Surrogate-model predictions

## cubic CdS(110) on top of AgLaOS(102)
surrogate r2SCAN+rVV10 results
work of separation W_sep: 0.73 J/m²

## WSi2(001) on top of TaTe4(100)
surrogate r2SCAN+rVV10 results
work of separation W_sep: 0.89 J/m²

## TiB2(10-12) on top of Cr3Si(110)
surrogate r2SCAN+rVV10 results
work of separation W_sep: 5.36 J/m²

## HfTe2(0001) on top of Th3N4(0001)
surrogate r2SCAN+rVV10 results
remark: this method failed a lab check: work of separation
work of separation W_sep: 0.63 J/m²